These calculated values have been blurred a little, so none is exact.

Q: What is the approximate r2SCAN E_bind for (Hf_Ge–N_O)[2+] from Hf_Ge[0] + N_O[2+] (positive = bound) for a defect pair of germanium-site hafnium and oxygen-site nitrogen in alpha-quartz GeO2 (P3121, no. 152) (remark: the host may rearrange around Hf_Ge–N_O(+2); the host may rearrange around N_O(+2))? A: about 0.58 eV.
For the change in the band offsets of In0.25Ga0.75As relative to GaAs of Bi replacing As at the interface between In0.25Ga0.75As and the GaAs(001) substrate (0.78×10¹⁴ per cm²), approximate r2SCAN yields about -0.04 eV.
Q: What is the approximate HSE06 acceptor level (0/-) above Ev for a defect pair of gallium-site boron and the gallium vacancy in GaAs (remark: B_Ga–v_Ga can rearrange into a lower defect)? A: about 0.53 eV.
Turning to Mg in place of Ge or Si at the interface of Ge on Si(111) (1.95×10¹⁴ per cm²), the approximate HSE06 E_seg (from bulk Ge) amounts to 0.05 eV.
The value we adopt for the approximate PBE0 E_bind for (Mg_Ga–Sn_Ga)[0] from Mg_Ga[-] + Sn_Ga[+] (positive = bound) of Mg on Ga's site next to Sn on Ga's site in beta-Ga2O3 (C2/m) is about 0.06 eV.
Turning to a Σ11(113) grain boundary in rhodium with fluorine both occupying interstice 1 and replacing the host atom at the large-volume site, the approximate r²SCAN (Ansatz, relaxing) segregation energy per point defect amounts to about -2.2 eV.
Modelling Sc replacing Al or Ga at the interface of Al0.25Ga0.75N grown on GaN(0001) (2.85×10¹⁴ per cm²) with approximate r2SCAN, one finds that the change in the band offsets of Al0.25Ga0.75N relative to GaN is 0.01 eV.
For a defect pair of oxygen-site fluorine and the hafnium vacancy in hafnon (HfSiO4) (remark: the host may rearrange around F_O–v_Hf(+1)), the metastable donor level (+/0) above Ev at the approximate r2SCAN level of theory is about 0.50 eV.
